Estimated by a model fitted to DFT

Formula & Space group & Case & Functional & Remark & Result \\
\hline
diamond cubic Si & Fd-3m & interstitial H next to interstitial Ni & ML-predicted HSE06 & - & pair binding energy for neutral pair from neutral constituents (isolated defects minus complex) 0.45 eV \\
m-HfO$_{2}$ & - & lanthanum-sodium pair ($\mathrm{La_{Hf}}$–$\mathrm{Na_{Hf}}$) & ML-HSE06 & - & pair binding energy for ($\mathrm{La_{Hf}}$–$\mathrm{Na_{Hf}}$)$^{×}$ from $\mathrm{La_{Hf}}^{×}$ + $\mathrm{Na_{Hf}}^{×}$ (isolated defects minus complex) 0.99 eV \\
SiC & P6$_{3}$mc & diffusion of the $\mathrm{Cr_{C}}$-$\mathrm{V_{C}}$ complex, 4H, -1 charge state & ML-HSE06 & - & migration barrier 4.41 eV \\
alpha-quartz SiO$_{2}$ & P3$_{2}$21 & vacancy-hydrogen pair ($\mathrm{V_{Si}}$–$\mathrm{H_{i}}$) & ML-HSE06 & shallow levels aren't counted & (2-/3-) level's depth below the conduction band minimum 2.42 eV \\
hafnon (HfSiO$_{4}$) & - & molybdenum-yttrium pair ($\mathrm{Mo_{Si}}$–$\mathrm{Y_{Si}}$) & estimated HSE06 & shallow levels aren't counted & (-/2-) level relative to the valence band maximum 5.97 eV \\
tetragonal SrTiO$_{3}$ & I4/mcm & indium-iron pair ($\mathrm{In_{Ti}}$–$\mathrm{Fe_{i}}$) & ML-HSE06 & - & pair binding energy for ($\mathrm{In_{Ti}}$–$\mathrm{Fe_{i}}$)$^{×}$ from $\mathrm{In_{Ti}}$′ + $\mathrm{Fe_{i}}^{•}$ (isolated defects minus complex) 0.04 eV \\
α-Al$_{2}$O$_{3}$ & - & vacancy-potassium pair ($\mathrm{V_{O}}$–$\mathrm{K_{i}}$) & ML-predicted HSE06 & - & pair binding energy for neutral pair from neutral constituents (isolated defects minus complex) 2.47 eV \\
wurtzite ZnO & - & iron atom occupying a zinc lattice site complexed with a vanadium interstitial defect & estimated HSE06 & - & pair binding energy for ($\mathrm{Fe_{Zn}}$–$\mathrm{vanadium_{i}}$)$^{•}$ from $\mathrm{Fe_{Zn}}^{×}$ + $\mathrm{vanadium_{i}}^{•}$ (isolated defects minus complex) 0.56 eV \\
zinc blende Si$_{0.5}$Ge$_{0.5}$ & F$\bar{4}$3m & arsenic-selenium pair ($\mathrm{As_{Si}}$–$\mathrm{Se_{Ge}}$), modeled as an ordered alloy & surrogate HSE06 & - & pair binding energy for ($\mathrm{As_{Si}}$–$\mathrm{Se_{Ge}}$)$^{×}$ from $\mathrm{As_{Si}}^{•}$ + $\mathrm{Se_{Ge}}^{×}$ + e⁻ (isolated defects minus complex) 0.94 eV \\
ZnTe & F$\bar{4}$3m & hafnium interstitial migration, zinc-blende, neutral & ML-estimated r2SCAN & - & migration barrier 1.22 eV \\
alpha-Ge & - & indium-tellurium pair ($\mathrm{In_{Ge}}$–$\mathrm{Te_{Ge}}$) & surrogate HSE06 & - & pair binding energy for ($\mathrm{In_{Ge}}$–$\mathrm{Te_{Ge}}$)$^{•}$ from $\mathrm{In_{Ge}}$′ + $\mathrm{Te_{Ge}}^{••}$ (isolated defects minus complex) 0.89 eV \\
CuAu-I ordered InGaAs2 & P-4m2 & Al on Ga's site next to Zn on In's site, an ordered alloy & ML-estimated HSE06 & - & pair binding energy for ($\mathrm{Al_{Ga}}$–$\mathrm{Zn_{In}}$)′ from $\mathrm{Al_{Ga}}^{×}$ + $\mathrm{Zn_{In}}$′ (isolated defects minus complex) -0.02 eV \\
rutile TiO2 & P42/mnm & Mn on Ti's site next to interstitial H & estimated HSE06 & - & pair binding energy for ($\mathrm{Mn_{Ti}}$–$\mathrm{H_{i}}$)$^{•}$ from $\mathrm{Mn_{Ti}}^{×}$ + $\mathrm{H_{i}}^{•}$ (isolated defects minus complex) 0.05 eV \\
2H-WS$_{2}$ & P6$_{3}$/mmc & sodium-selenium pair ($\mathrm{Na_{W}}$–$\mathrm{Se_{S}}$) & ML-HSE06 & - & pair binding energy for ($\mathrm{Na_{W}}$–$\mathrm{Se_{S}}$)′ from $\mathrm{Na_{W}}$′ + $\mathrm{Se_{S}}^{×}$ (isolated defects minus complex) 0.27 eV \\
monoclinic ZrO2 & P21/c & interstitial F next to interstitial O & ML-predicted HSE06 & - & pair binding energy for ($\mathrm{F_{i}}$–$\mathrm{O_{i}}$)$^{•}$ from $\mathrm{F_{i}}^{×}$ + $\mathrm{O_{i}}^{•}$ (isolated defects minus complex) 1.04 eV \\
wurtzite GaN & - & chlorine-vacancy pair ($\mathrm{Cl_{N}}$–$\mathrm{V_{N}}$) & ML-estimated HSE06 & - & pair binding energy for ($\mathrm{Cl_{N}}$–$\mathrm{V_{N}}$)$^{×}$ from $\mathrm{Cl_{N}}^{×}$ + $\mathrm{V_{N}}^{×}$ (isolated defects minus complex) 1.27 eV \\
GaAs & F$\bar{4}$3m & tantalum interstitial migration, zinc-blende, +1 charge state & ML-HSE06 & - & migration barrier 1.62 eV \\
wurtzite AlN & - & arsenic-indium pair ($\mathrm{As_{Al}}$–$\mathrm{In_{Al}}$) & ML-estimated HSE06 & - & pair binding energy for ($\mathrm{As_{Al}}$–$\mathrm{In_{Al}}$)′′ from $\mathrm{As_{Al}}$′′ + $\mathrm{In_{Al}}^{×}$ (isolated defects minus complex) 0.24 eV \\
ordered Hf$_{0.5}$Zr$_{0.5}$O$_{2}$ & Pc & aluminum-lithium pair ($\mathrm{Al_{Zr}}$–$\mathrm{Li_{Zr}}$), modeled as an ordered alloy & ML-estimated HSE06 & shallow levels aren't counted & (-/2-) level relative to the valence band maximum 1.41 eV \\
bixbyite In$_{2}$O$_{3}$ & - & calcium-fluorine pair ($\mathrm{Ca_{In}}$–$\mathrm{F_{O}}$) & ML-HSE06 & - & pair binding energy for ($\mathrm{Ca_{In}}$–$\mathrm{F_{O}}$)$^{•}$ from $\mathrm{Ca_{In}}^{×}$ + $\mathrm{F_{O}}^{•}$ (isolated defects minus complex) 0.45 eV \\
ZrSiO4 & I41/amd & As on Si's site next to Fe on Zr's site & ML-estimated HSE06 & shallow levels aren't counted & (+/0) level relative to the valence band maximum 0.99 eV \\
C & Fd-3m & Hf migration by the interstitial mechanism, diamond-cubic, charge +4 & ML-estimated HSE06 & - & migration barrier 2.71 eV \\
GeO$_{2}$ & P4$_{2}$/mnm & beryllium interstitial migration, rutile, +2 charge state & ML-estimated HSE06 & - & migration barrier 0.67 eV \\
beta-Ga$_{2}$O$_{3}$ & - & chlorine-lithium pair ($\mathrm{Cl_{O}}$–$\mathrm{Li_{i}}$) & estimated HSE06 & - & pair binding energy for neutral pair from neutral constituents (isolated defects minus complex) -0.35 eV \\